{"compound": "amorphous Ge13Si13Te33As41", "method": "ML-HSE06 hybrid DFT", "remark": "a learned potential made the glass", "predicted bandgap without tail states [eV]": 1.5}
{"compound": "glassy As15Se36Si16Te33", "method": "ML-HSE06 hybrid DFT", "remark": "a learned potential made the glass", "predicted bandgap without tail states [eV]": 1.9}
{"compound": "glassy N17Si28Te55", "method": "ML-r2SCAN+D3", "remark": "a learned potential made the glass", "predicted bandgap without tail states [eV]": 1.3}
{"compound": "glassy Se78Si22", "method": "ML-HSE06 hybrid DFT", "remark": "a learned potential made the glass", "predicted bandgap without tail states [eV]": 2.6}
{"compound": "glassy As17S36Sb6Se41", "method": "ML-r2SCAN+D3", "remark": "a learned potential made the glass", "predicted bandgap without tail states [eV]": 1.7}
{"compound": "glassy Te0.9As0.1", "method": "ML-r2SCAN+D3", "remark": "a learned potential made the glass", "predicted bandgap without tail states [eV]": 0.9}
{"compound": "glassy Ge32S34Si20Te14", "method": "ML-r2SCAN+D3", "remark": "a learned potential made the glass", "predicted bandgap without tail states [eV]": 1.5}
{"compound": "glassy Si0.62Mg0.26Ti0.12OxNy (N/(N+O) = 0.22)", "method": "ML-HSE06 hybrid DFT", "remark": "a learned potential made the glass", "predicted gap with tail states [eV]": 3.5}
{"compound": "glassy Ga27Ge30Se43", "method": "ML-r2SCAN+D3", "remark": "a learned potential made the glass", "predicted bandgap without tail states [eV]": 1.6}
{"compound": "glassy Ta0.38Si0.35Y0.27O2.055", "method": "ML-HSE06 hybrid DFT", "remark": "a learned potential made the glass", "predicted gap with tail states [eV]": 5.1}
{"compound": "amorphous Y53Si27Ta20 oxide", "method": "ML-r2SCAN meta-GGA", "remark": "a learned potential made the glass", "predicted gap with tail states [eV]": 4.2}
{"compound": "glassy Ge0.5Al0.34Ta0.11La0.05OxNy (N/(N+O) = 0.06)", "method": "ML-r2SCAN meta-GGA", "remark": "a learned potential made the glass", "predicted gap with tail states [eV]": 3.4}
{"compound": "amorphous Si32Ge28Se29Te11", "method": "ML-r2SCAN+D3", "remark": "a learned potential made the glass", "predicted bandgap without tail states [eV]": 1.4}
{"compound": "glassy Ga36Se57Te7", "method": "ML-HSE06 hybrid DFT", "remark": "a learned potential made the glass", "predicted bandgap without tail states [eV]": 2.3}
{"compound": "amorphous Sb17Ga23Sc5Se55", "method": "ML-HSE06 hybrid DFT", "remark": "a learned potential made the glass", "predicted bandgap without tail states [eV]": 2.2}
{"compound": "amorphous Mg41S35Al24 oxide", "method": "ML-r2SCAN meta-GGA", "remark": "a learned potential made the glass", "predicted gap with tail states [eV]": 4.3}